Estimated by a model fitted to DFT

| Crystal | Space group | System | Theory | Remark | Result |
|---|---|---|---|---|---|
| zinc-blende AlAs | - | complex of Ta at an Al site and an extra, interstitial Ni atom | ML-predicted HSE06 | shallow levels aren't counted | ε(+2/+1) above the valence band maximum 0.84 eV |
| β-Si3N4 | - | oxygen atom at an interstitial site next to interstitial silicon | ML-HSE06 | shallow levels aren't counted | transition level above valence band (-1/-2) 4.68 eV |
| wurtzite ZnO | - | nearest-neighbour configuration of the N_O substitutional defect and the P-on-O substitution | estimated HSE06 | shallow levels aren't counted | (+3/+2) level measured from the valence band maximum 0.43 eV |
| crystalline InGaZnO4, with Ga and Zn ordered in rows | - | Ga on Zn's site next to a vacancy of Ga | surrogate HSE06 | shallow levels aren't counted | energy of the +1/-2 transition above the valence band top 1.33 eV |
| SiGe, ordered as zinc blende (the real alloy is random) | - | O in place of one Si atom next to a Sc_Si substitution | ML-predicted HSE06 | shallow levels aren't counted | transition level for 0/-1 relative to the VBM 0.6 eV |
| c-BN | - | complex of Be at a site normally held by B and substitutional In on the B site at nearest-neighbour separation | surrogate HSE06 | shallow levels aren't counted | ε(+1/0) above the valence band maximum 0.1 eV |
| α-quartz SiO2 | P3221 | Nb_Si-Y_Si complex | ML-predicted HSE06 | shallow levels aren't counted | +2/+1 charge-state transition energy above the VBM 0.37 eV |
| bixbyite Sc2O3 | - | Re substituting for Sc next to the Li_Sc substitutional defect | surrogate HSE06 | shallow levels aren't counted | transition level above valence band (-2/-3) 5.61 eV |
| 4H-SiC | - | substitutional scandium on the silicon sublattice next to a nitrogen atom at an interstitial site | ML-HSE06 | shallow levels aren't counted | transition level above valence band (-1/-2) 2.47 eV |
| diamond cubic Si | - | nearest-neighbor pair of an extra, interstitial Cr atom and P on the Si site | ML-HSE06 | shallow levels aren't counted | transition level above valence band (+1/0) 1.11 eV |
| monoclinic HfO2 | P21/c | Te-on-O substitution next to Y at a site normally held by Hf | ML-predicted HSE06 | shallow levels aren't counted | thermodynamic -1/-3 level above the valence band 5.61 eV |
| α-GaN | - | complex of O on the N site and a Sb_Ga substitution | ML-HSE06 | shallow levels aren't counted | thermodynamic charge transition level (+3/+2) from the valence band 2.11 eV |
| rutile GeO2 | - | Ti at a site normally held by Ge as a nearest neighbour of one F atom in an interstitial position | ML-predicted HSE06 | shallow levels aren't counted | E(+1/0) − E_VBM 0.41 eV |
| ceria (CeO2) | Fm-3m | complex of Mg substituting for Ce and substitutional Sb on the Ce site at nearest-neighbour separation | ML-estimated HSE06 | shallow levels aren't counted | energy of the -1/-3 transition above the valence band top 3.09 eV |
| litharge-type SnO | - | nearest-neighbour pair of the Cl_i defect and an extra N atom between lattice sites | ML-estimated HSE06 | shallow levels aren't counted | ε(+2/0) referenced to the valence band edge 0.01 eV |
| β-Ga2O3 | - | P on O's site next to interstitial Cu | ML-HSE06 | shallow levels aren't counted | ε(+4/+3) − E_V 1.43 eV |
| bulk 2H-WSe2 | - | Ta_W-Cr_i pair | ML-estimated HSE06 | shallow levels aren't counted | transition level above valence band (+1/0) 1.25 eV |
| HfZrO4 | Pc | Ga replacing a Zr atom next to a Li interstitial, an ordered alloy | ML-predicted HSE06 | shallow levels aren't counted | thermodynamic +1/0 level above the valence band 0.63 eV |
| bixbyite In2O3 | - | complex of S at an O site and a Te_O substitution | surrogate HSE06 | shallow levels aren't counted | +6/+4 ionization level above the VBM 0.51 eV |
| cubic InP | F-43m | Sr_In substitution next to substitutional tungsten on the indium sublattice | ML-predicted HSE06 | shallow levels aren't counted | +1/0 level relative to the VBM 0.96 eV |
| CuAu-I ordered InGaAs2 | - | Cu at an interstitial site immediately neighbouring a vacancy on the Ga sublattice, an ordered alloy | ML-estimated HSE06 | shallow levels aren't counted | energy of the 0/-1 transition above the valence band top 0.01 eV |
| Si2N2O | Cmc21 | Ca_Si substitution paired with Nb at a Si site | surrogate HSE06 | shallow levels aren't counted | -2/-3 level, VBM-referenced 5.65 eV |
| zinc-blende ZnS | - | F atom occupying a S site next to substitutional Na on the Zn sublattice | ML-HSE06 | shallow levels aren't counted | 0/-2 charge-state transition energy above the VBM 3.14 eV |
| α-Al2O3 | R-3c | Mn in place of one Al atom paired with a Co interstitial | ML-HSE06 | shallow levels aren't counted | transition level above valence band (+2/+1) 2.45 eV |